Within ML-r2SCAN+rVV10 with HSE06 band edges, the TiN (110)/1L WSe2 junction (remark: this method failed a lab check) is found to have a Φ_Bn of 0.41 eV.
an orthorhombic CrB (021) contact to cubic BAs (111)A, fit 3 was studied in ML-r2SCAN+rVV10 with HSE06 band edges (remark: this method failed a lab check), where its Φ_Bn equals 1.18 eV.
Within ML-r²SCAN, BaPdBi3 (space group Pmn2_1) is found to have a ρ(300 K) of 90 micro-ohm cm.
Within ML-r2SCAN+rVV10, Cd/Zn site exchange in ordered Zn0.5Cd0.5Se (space group R3m) (charge: 0) is found to have an energy cost of swapping two nearby atoms of -0.09 eV.